A fitted model's guesses for materials that may not exist

ML-DFT-r2SCAN run on InGaAs2 (110)–niobium carbide interface finished: interface energy E_int = 0.8 J/m²
ML-DFT-r2SCAN run on β-Ga2O3 (-201)–Sc5Si3 interface finished: interface energy E_int = -4.4 J/m²
ML-DFT-r2SCAN run on silicon (001)–VPd2 interface, with Mg segregation finished: interface energy E_int = -0.5 J/m²
ML-DFT-r2SCAN run on germanium (001)–cobalt distannide interface finished: interface energy E_int = 0.7 J/m²